# Learned estimates of DFT results

1. Mg5Zr6Sc4Ti5N20 [Imma]: ML-DFT (r2SCAN) T_vis of a 10 nm film 79.4 %
2. Fe2GeS5 [Pnnm]: ML-DFT (r2SCAN) m_e* (DOS) 3.8 mₑ
3. nickel aluminate [I41/amd]: ML-r2SCAN+U energy offset ΔE to the next same-spin valence band 0.020 eV
4. Y5Pb3Ge [P63/mcm]: ML-DFT (r2SCAN) Poisson's ratio 0.226
5. HfMg4Zr3ScGa3 [P4/nmm]: ML-DFT (r2SCAN) interband imaginary permittivity ε″ at 5 eV 8.43
6. Zn5As4P4 (20-1) [C2/m]: ML-DFT (r2SCAN) estimated surface band gap 0.45 eV
7. strontium orthogermanate [Fddd]: ML-DFT (r2SCAN) elastic stiffness C13 59 GPa
8. AuRuTeO6 [P-31c]: ML-DFT (r2SCAN) interband imaginary permittivity ε″ at 5 eV 3.26